crystal; symmetry; theory; resistivity–mean free path product (ρλ) [×10⁻¹⁶ Ω m²]
orthorhombic CeRu7O16; Immm, orthorhombic; ML-r²SCAN; 43.8
Si2Ga5; P4/mbm; ML-r²SCAN; 12.5
orthorhombic Co2PdAl; Cmcm, orthorhombic; ML-r²SCAN; 11.7
monoclinic Sr8Ni2Rh; C2/m, monoclinic; ML-r²SCAN; 39.6